Na2Tl8InIr14Au7S46 (Pnma, no. 62), thallium vacancy (VTl) by ML-DD-RSH-CAM (remark: further charges may be stable) => ε(0/-) − E_v 0.03 eV
a-Si35.2B1.5O45N18.4 by ML-r2SCAN with HSE06's shift (remark: a learned potential made the glass; this method failed a lab check) => predicted optical band gap E_g from the Tauc plot 5.49 eV
Ir2NiSi (I4/mcm) by ML-r2SCAN => shear modulus 111 GPa
a-B0.9P0.1O1.6/1L-WS2 interface by ML-r2SCAN with hybrid band edges (remark: a learned potential made the glass; this method failed a lab check) => CBO (barrier for electrons) 3.29 eV
PbSi3O8 (Pnc2) by ML-r2SCAN => average electron effective mass 0.72 m0
Mn2Pt8Ga (P4/mmm) by ML-r2SCAN => E_form -0.52 eV/atom
crystalline HfAlN2/a-ZrO2 stack by ML-r2SCAN (remark: a learned potential made the glass) => unrelaxed W_ad 3.55 J/m^2
Pb4Sn3WO13 (P2_1, no. 4) by ML-r2SCAN+rVV10 => shear modulus 67 GPa
MoTa on amorphous SiO2 by ML-r2SCAN (remark: a learned potential made the glass; this method failed a lab check) => effective workfunction Φ_eff 4.01 eV
a-W-Sn-O (cation ratio W:Sn = 71:29) by ML-r2SCAN (remark: a learned potential made the glass) => total dielectric constant (electronic + ionic) 10.7
a-Bi-Nb-O (cation ratio Bi:Nb = 63:37) by ML-r2SCAN+rVV10 (remark: a learned potential made the glass) => elastic modulus (E) 55 GPa
Mg2P2Se6 (R-3), (0001) surface by ML-r2SCAN+rVV10 => ionisation energy 6.35 eV
W(110) [Im-3m] deposited on TaScO4(110) [I4_1/amd] by ML-r2SCAN+rVV10 with HSE06 band edges (remark: this method failed a lab check) => Schottky barrier to the conduction band 1.05 eV
junction between InAs and In0.625Ga0.375As0.875Sb0.125 grown on Zn0.0625Cd0.9375Se(110) by ML-HSE06 + SOC (remark: this method failed a lab check) => conduction band offset (In0.625Ga0.375As0.875Sb0.125 relative to InAs) -0.03 eV
TiO(001) [C2/m] deposited on TiC(100) [Fm-3m] by ML-r2SCAN+rVV10 (remark: this method failed a lab check) => ideal work of separation 2.81 J/m^2
junction between AlPSb (Sb fraction 0.1875) and AlGaAs (Al fraction 0.875) grown on GaAs(001) by ML-HSE06 + SOC (remark: this method failed a lab check) => conduction band offset (Al0.875Ga0.125As relative to AlP0.8125Sb0.1875) 0.38 eV